However they are worded, all statements below give machine-learned estimates of the named method's results, not calculations or measurements. Some random noise has been added.

The ML-estimated HSE06 prediction for the pair binding energy of a pair of adjacent defects in silicon comprising Pd at an interstitial site and a single Be atom replacing Si (remark: all defects neutral) is 2.0 eV.
Based on ML-estimated r2SCAN, the relaxed work of separation (cost per unit area of detaching the film, with the impurity on the more favourable face) for TiSi(001) (FeB structure) covered first with B at an areal density of 9.2 nm^-2 and then with Al3Sc(111) (remark: not checked against measurements) is estimated at 2.30 J/m2.
With ML-estimated HSE06, the incremental interstitial binding energy for the complex formed when an extra Li atom between lattice sites joins a vacancy whose nearest neighbours include four C in silicon (remark: all defects neutral) is 3.47 eV.
For the relaxed interfacial work of separation for Ag(111) in contact with Ta-ended tungsten carbide-type TaN(10-11) across an interface containing 6.2e14 Ti atoms per square centimetre (remark: this method has passed no lab check, and failed one on pairs that react), the ML-estimated r2SCAN+rVV10 value is 3.4 J/m2.
For the pair stabilization energy (energy saved by combining two neutral defects into a neutral complex) of the Cd-on-Ge substitution paired with one W atom in an interstitial position at nearest-neighbour distance in SiGe, ordered as zinc blende (the real alloy is random), ML-estimated HSE06 yields 1.68 eV.
The value we adopt for the ML-estimated r2SCAN segregation energy of a single H interstitial at the buried interface of Zr2Si-covered Si(111) (remark: an idealized interface) is about -1.9 eV.
The ML-estimated HSE06 number for the binding energy (neutral pair relative to its separate neutral parts, positive if bound) of an adsorbed Nb atom directly beside an adsorbed Zn atom in monolayer MoS2 is about 1.8 eV.
Result for the defect in Si made by adding an extra O atom between lattice sites to a single InV defect, ML-estimated HSE06 level, attachment energy (one extra neutral interstitial joining a neutral cluster, positive if bound): 2.3 eV.
At the ML-estimated r2SCAN level, the minimum segregation energy (interface minus semiconductor interior, at the most favourable site) for In on a host lattice site at the interface of NiGe on SiGe(001) (remark: an idealized interface) is about -0.7 eV.
For a complex of interstitial Ta and one Ni atom in place of a host In atom at nearest-neighbour separation in In2O3, the pair dissociation energy (energy needed to split the neutral pair into isolated neutral defects) at the ML-estimated HSE06 level of theory is about 4.0 eV.
What does ML-estimated HSE06 give for the complex binding energy (sum of the two neutral formation energies minus that of the neutral pair) of the product of an added Al atom on top of the layer falling into a vacancy on the Se sublattice in monolayer MoSe2? 2.74 eV.
As for an interface holding a sheet density of 4.5e14 P atoms per cm² between Ru(0001) and rock salt-type SrO(110) (remark: not checked against measurements), the relaxed work of separation with ML-estimated r2SCAN comes out at about 1.61 J/m2.
Evaluating the pairwise binding energy for Pt at an interstitial site directly beside an interstitial H atom in Ge (remark: all defects neutral) with ML-estimated HSE06 gives about 1.76 eV.
We consider the Zn(0001)/Ga2O3(100) (β-gallia structure) junction incorporating F at an areal density of 8.5 nm^-2 (remark: not checked against measurements), for which the ML-estimated r2SCAN relaxed separation work is 0.5 J/m2.
Note on La at a site normally held by Hf in the first coordination shell of an interstitial W atom in HfSiO4: binding energy (energy released when two neutral defects form a neutral pair) with ML-estimated HSE06 is about 6.3 eV.
Modelling the TiAl(101)/HfO2(111) (baddeleyite structure) junction incorporating an amount of Mn equivalent to 0.79 ML (remark: not checked against measurements) with ML-estimated r2SCAN, one finds that the relaxed separation work is about 1.6 J/m2.
Within ML-estimated r2SCAN+rVV10, the relaxed separation work for the In(101)-on-MoSi-ended Mo3Si(001) (A15 structure) interface carrying H at 6.7 atoms per nm² (remark: this method has passed no lab check, and failed one on pairs that react) comes to 1.2 J/m2.
In the ML-estimated HSE06 description of the Zr interstitial paired with one C atom in place of a host O atom at nearest-neighbour distance in Y2O3 (Ia-3), the pair binding strength (energy by which the neutral pair lies below its separate neutral constituents) is 6.0 eV.
